Rough figures, taken from calculations and perturbed at random

With approximate HSE06, we obtain for the Ga_Si–Sn_Si pair in diamond cubic Si (space group Fd-3m) a pairing energy ((Ga_Si–Sn_Si)¹⁻ from Ga_Si¹⁻ + Sn_Si⁰, isolated defects minus complex) of 0.51 eV. Calculations on aluminum interstitial migration in monoclinic HfO₂ (q = +3) with approximate r²SCAN yield a migration energy barrier Em parallel to the (1 0 0) plane of 2.05 eV. With approximate r²SCAN, we obtain for iron interstitial migration in α-quartz SiO₂ (q = +1, unpaired electrons: 3) a ΔEm ([0 0 1] direction) of 0.27 eV. Calculations on vanadium migration by the interstitial mechanism in SiC (space group F-43m) (3C, charge +2, unpaired electrons: 3) with approximate r²SCAN (remark: If the spin changes on the way, to 1 unpaired electrons, the barrier in r2SCAN could be as low as 2.49 eV; If the spin changes on the way, to 1 unpaired electrons, the barrier in HSE06 could be as low as 2.58 eV) yield a migration barrier for 3D percolation of 2.35 eV. With approximate HSE06, we obtain for the C_O–C_O pair in baddeleyite (ZrO₂) (remark: a level of C_O–C_O may be missing) a charge-state transition level (0/2-) referenced to the VBM of 4.01 eV. With approximate HSE06, we obtain for the Ge_Al–Zr_Al pair in corundum (Al₂O₃) (remark: some electrons of Ge_Al–Zr_Al(-3) may be the host's own) a charge-state transition level (2-/3-) referenced to the VBM of 8 eV. With approximate HSE06, we obtain for the Al_La–Sr_La pair in hexagonal La₂O₃ (remark: the host may rearrange around Al_La–Sr_La(+1)) a charge-state transition level (1+/0) referenced to the VBM of 0.35 eV. With approximate HSE06, we obtain for the Ge_Ga–N_O pair in β-Ga₂O₃ (space group C2/m) a pairing energy ((Ge_Ga–N_O)²⁺ from Ge_Ga¹⁺ + N_O¹⁺, isolated defects minus complex) of -0.44 eV. Calculations on Li on Zn's site next to a vacancy of O in wurtzite ZnO (space group P63mc) with approximate HSE06 (remark: Li_Zn probably holds its hole too weakly here) yield a pairing energy ((Li_Zn–V_O)¹⁻ from Li_Zn¹⁻ + V_O⁰, isolated defects minus complex) of 0.01 eV. Calculations on the P_Ge–Y_Ge pair in alpha-quartz GeO₂ with approximate HSE06 (remark: the host may rearrange around P_Ge–Y_Ge(+2)) yield a charge-state transition level (2+/1+) referenced to the VBM of 0.2 eV. Calculations on the Zr_Al–V_N pair in w-AlN with approximate HSE06 (remark: Zr_Al–v_N(+4) may not be converged; at or just beyond a band edge in HSE06) yield a charge-state transition level (4+/3+) referenced to the VBM of -0.49 eV.